A fitted model's guesses for known or invented materials (not first-principles results):

| formula | theory | work of separation without relaxation [J/m2] |
|---|---|---|
| monolayer MoSi2N4 on Ag(111) | ML-r2SCAN+rVV10 | 0.45 |
| monolayer MoTe2 on WSi2(110) | ML-r2SCAN+rVV10 | 0.99 |
| monolayer α-In2Se3 (octahedral In down) contacted by Ir(100) | ML-r2SCAN+rVV10 | 3.50 |
| monolayer arsenene contacted by TaSe2 | ML-r2SCAN+rVV10 | 0.29 |
| monolayer HfSe2 on Nb2CS2 | ML-r2SCAN+rVV10 | 0.28 |
| monolayer SnSe contacted by IrO2(110) | ML-r2SCAN+rVV10 | 2.49 |
| monolayer PbI2 contacted by Zn(10-10) | ML-r2SCAN+rVV10 | 0.25 |
| monolayer PdSe2 contacted by CoSi2(111) | ML-r2SCAN+rVV10 | 2.07 |